compound; theory; remark; result
indium phosphide/CdMgSe (62.5% Cd), pseudomorphic on GaAs(001); ML-HSE06+SOC; this method failed a lab check; conduction-band edge of Cd₀.₆₂₅Mg₀.₃₇₅Se above that of InP -0.03 eV
AlAs0.25Sb0.75/AlAs0.125Sb0.875 on GaSb(001); ML-HSE06+SOC; this method failed a lab check; conduction-band edge of AlAs₀.₁₂₅Sb₀.₈₇₅ above that of AlAs₀.₂₅Sb₀.₇₅ 0.12 eV
In0.5Al0.5P0.1875Sb0.8125/InAs on GaAs0.375Sb0.625(110); ML-HSE06+SOC; this method failed a lab check; conduction-band edge of InAs above that of In₀.₅Al₀.₅P₀.₁₈₇₅Sb₀.₈₁₂₅ -0.86 eV
SiGe (25% Ge)/SiGe (50% Ge), pseudomorphic on Si(001); ML-HSE06+SOC; this method failed a lab check; conduction-band edge of Si₀.₅Ge₀.₅ above that of Si₀.₇₅Ge₀.₂₅ 0.10 eV
InAlP (68.75% In)/In₀.₆₈₇₅Ga₀.₃₁₂₅As₀.₆₈₇₅Sb₀.₃₁₂₅, pseudomorphic on AlAs₀.₃₇₅Sb₀.₆₂₅(001); ML-HSE06+SOC; this method failed a lab check; conduction-band edge of In₀.₆₈₇₅Ga₀.₃₁₂₅As₀.₆₈₇₅Sb₀.₃₁₂₅ above that of In₀.₆₈₇₅Al₀.₃₁₂₅P -0.67 eV
GaAsSb (75% Sb)/InAlAs (18.75% In), pseudomorphic on GaAs(001); ML-HSE06+SOC; this method failed a lab check; conduction-band edge of In₀.₁₈₇₅Al₀.₈₁₂₅As above that of GaAs₀.₂₅Sb₀.₇₅ -0.05 eV
gallium arsenide/In₀.₁₂₅Ga₀.₈₇₅As₀.₉₃₇₅P₀.₀₆₂₅, pseudomorphic on GaAs(001); ML-HSE06+SOC; this method failed a lab check; conduction-band edge of In₀.₁₂₅Ga₀.₈₇₅As₀.₉₃₇₅P₀.₀₆₂₅ above that of GaAs -0.11 eV
InAlAs (43.75% In)/InAsP (6.25% P), pseudomorphic on InP(001); ML-HSE06+SOC; this method failed a lab check; conduction-band edge of InAs₀.₉₃₇₅P₀.₀₆₂₅ above that of In₀.₄₃₇₅Al₀.₅₆₂₅As -0.75 eV